Note: every value here is a machine-learned estimate of the named method's result; none was calculated or measured. Some random noise has been added.

ML-HSE06 | a single Na interstitial added to a vacancy whose nearest neighbours include four C in germanium | interstitial trapping energy (energy before capture minus energy after, neutral charge states throughout) | 3.90 eV
The ML-HSE06 number for the complex binding energy (sum of the two neutral formation energies minus that of the neutral pair) of one Ag atom in an interstitial position as a nearest neighbour of one N atom in an interstitial position in BeO (P63mc) is 5.9 eV.
Turning to the C_Si substitutional defect placed at the Ba-on-SiGe(110) interface (remark: an idealized interface), the ML-r2SCAN best-site segregation energy (interface minus semiconductor interior) amounts to -0.3 eV.
Going by ML-r2SCAN, the separation energy per unit area (after relaxation, impurity kept on the side that minimizes the energy) for the interface between NiAl(110) and B-ended aluminium diboride-type ZrB2(0001) containing Cl at a dose of 1.4e15 cm^-2 (remark: not checked against measurements) should be about 1.2 J/m2.
Based on ML-HSE06, the neutral complex binding energy for a single Si atom replacing O as a nearest neighbour of the V_O defect in SrTiO3 (I4/mcm) is estimated at 2.1 eV.
Within the ML-r2SCAN approximation, the segregation energy (best interface site versus semiconductor bulk, negative values favour pile-up) for one Ru atom in an interstitial position at the boundary between Si(111) and a film of YS (remark: an idealized interface) takes the value -1.0 eV.
Estimated relaxed work of separation (impurity left on the energetically preferred surface) for an overlayer of Pd(001) on rutile-type IrO2(110) with 3.0 atoms/nm² of O at the buried interface (remark: this method has passed no lab check, and failed one on pairs that react) (ML-r2SCAN+rVV10): 2.5 J/m2.
For Pt at an interstitial site and Li substituting for Ge on neighbouring sites in SiGe, ordered as zinc blende (the real alloy is random), the association energy (energy released on pairing, with all species neutral) at the ML-HSE06 level of theory is 4.5 eV.
The predicted defect binding energy (pair and separate parts all uncharged, positive means bound) for one C atom in place of a host Zr atom paired with Mn substituting for Si at nearest-neighbour distance in ZrSiO4, using ML-HSE06, is about 1.3 eV.
Question: For C on the As sublattice next to substitutional Mg on the Ga site in In0.5Ga0.5As, with In and Ga in alternate (001) planes (the real alloy is mostly random), what is the binding energy (drop in energy from two distant neutral defects to one neutral pair) in ML-HSE06? Answer: about 0.5 eV.
The predicted pair binding energy for a single Zr interstitial directly beside As at a site normally held by Ga in zinc-blende GaSb (remark: all defects neutral), using ML-HSE06, is 0.80 eV.
For a cluster of two Al and one Mg substituted next to a vacancy in silicon, the ML-HSE06 total complex binding energy (summed formation energies of the neutral constituents minus that of the neutral cluster) is about 4.4 eV.
[ML-r2SCAN] The relaxed separation energy per unit area for a film of Tl(0001) on TiC(001) (rock salt structure) with 1.0e15 atoms/cm² of O at the interface (remark: not checked against measurements) is about 0.6 J/m².
Property: relaxed work of separation (cost per unit area of detaching the film, with the impurity on the more favourable face); system: tetragonal zirconia-type HfO2(101) covered first with 11.1 C atoms per square nanometre and then with Ag(111) (remark: this method failed a lab check: a work of adhesion's change between two substrates); ML-r2SCAN+rVV10 value: about 0.6 J/m2.
With exchange and correlation described by ML-HSE06, the pairwise binding energy for the nearest-neighbour pair of interstitial B and the H_As substitutional defect in AlAs (remark: all defects neutral) is 4.6 eV.
Evaluating the neutral complex binding energy for substitutional P on the Si site and Ti at an interstitial site in adjacent positions in the hafnon, HfSiO4 lattice with ML-HSE06 gives about 0.6 eV.
Going by ML-r2SCAN, the segregation energy for an interstitial Fe atom at the interface of amorphous Al2Mg2O5 on Si(001) (remark: an idealized interface; a learned potential made the glass) should be 0.4 eV.
